# Values estimated by a neural network for possibly hypothetical materials

Calculations on La₂YTa₂VO₁₂ (C2/c) with ML-HSEsol yield a high-frequency dielectric constant ε∞ of 4.03. Calculations on BaMnO₃ (P6₃/mmc) with ML-HSE06 yield a high-frequency dielectric constant ε∞ of 5.00. With ML-r2SCAN, we obtain for Na₄Si₂Sn₃O₁₂ (P3₂) a high-frequency dielectric constant ε∞ of 2.94. Calculations on SbAl₅Te₈ (C2) with ML-r²SCAN and r²SCAN+rVV10 yield a high-frequency dielectric constant ε∞ of 7.92. With ML-r²SCAN and r²SCAN+rVV10, we obtain for Ho₃ScO₆ (R-3) a high-frequency dielectric constant ε∞ of 3.82. With ML-HSE06, we obtain for SrCaCdP₂ (C2/m) a high-frequency dielectric constant ε∞ of 7.82. With ML-r2SCAN, we obtain for AlB₁₅As₈P₈ (C2) a high-frequency dielectric constant ε∞ (r2SCAN) of 9.4. Calculations on KFeO₂ (P2₁/c) with ML-PBEsol yield a high-frequency dielectric constant ε∞ of 4.27. Calculations on Np3Bi3PdPt2O18 (P2/m) with ML-HSE06 yield a high-frequency dielectric constant ε∞ of 6.56. With ML-r2SCAN, we obtain for AlZnSiHgS₅ (P1) a high-frequency dielectric constant ε∞ of 5.48. With ML-r²SCAN+U and HSE06, we obtain for Rb₂WBr₄F₂ (C2/m) a high-frequency dielectric constant ε∞ of 3.00. With ML-r²SCANh, we obtain for BaZnB₂O₅ (P2₁) a high-frequency dielectric constant ε∞ of 2.82. With ML-r²SCANh, we obtain for MgSiAs₂ (I-42d) a high-frequency dielectric constant ε∞ of 8.4. With ML-r2SCAN, we obtain for CeGa₂GeS₆ (P1) a high-frequency dielectric constant ε∞ of 6.44. With ML-HSE06, we obtain for C₃H₅ClN₄O₄ (P2₁/c) a high-frequency dielectric constant ε∞ of 2.71. Calculations on SrCaAl₄O₈ (Imm2) with ML-r2SCAN yield a high-frequency dielectric constant ε∞ of 2.84. Calculations on ThTiSn4O12 (Pna21) with ML-r2SCAN yield a high-frequency dielectric constant ε∞ (r2SCAN) of 4.52. Calculations on P₄Se₁₀ (P-1) with ML-r2SCAN yield a high-frequency dielectric constant ε∞ (r2SCAN) of 5.80. With ML-HSE06, on the structure from r²SCAN+rVV10, we obtain for TlLaSe₃ (Cc) an optical dielectric constant ε∞ calculated with HSE06 of 8.8. With ML-r2SCAN, we obtain for Mg₃BeCd₄Te₂Se₆ (P-3) a high-frequency dielectric constant ε∞ of 5.76. With ML-r²SCANh, we obtain for BaSr₃GeN₄ (Cm) a high-frequency dielectric constant ε∞ of 5.47. With ML-HSE06, we obtain for NaInSe₂ (R-3m) a high-frequency dielectric constant ε∞ of 6.37. With ML-HSE06, we obtain for TiInFe₄O₉ (Pnma) a high-frequency dielectric constant ε∞ of 5.86. Calculations on CsNiO2 (I-42d) with ML-r²SCANh yield a high-frequency dielectric constant ε∞ of 4.39. Calculations on KVFe2HO4F5 (C2) with ML-r²SCAN+U and HSE06 yield a high-frequency dielectric constant ε∞ of 3.11. Calculations on RaHf(BO₃)₂ (R-3c) with ML-r2SCAN yield a high-frequency dielectric constant ε∞ (r2SCAN) of 3.21. Calculations on Cd₄AsPO (I4mm) with ML-r2SCAN yield a high-frequency dielectric constant ε∞ of 11.5. Calculations on RbHf₂Sb₃O₁₂ (R-3c) with ML-r2SCAN yield a high-frequency dielectric constant ε∞ (r2SCAN) of 3.15. With ML-HSE06, we obtain for Sr₂MnZrO₆ (Fm-3m) a high-frequency dielectric constant ε∞ of 5.00. Calculations on Sc3In2Bi3O12 (I-43m) with ML-HSE06 yield a high-frequency dielectric constant ε∞ of 4.86. With ML-r2SCAN, we obtain for Ti₃CdNiAg₂₆Se₁₈ (C2/c) a high-frequency dielectric constant ε∞ (r2SCAN) of 12.1. With ML-r2SCAN, we obtain for LaAlN₂ (I-42d) a high-frequency dielectric constant ε∞ (r2SCAN) of 6.61.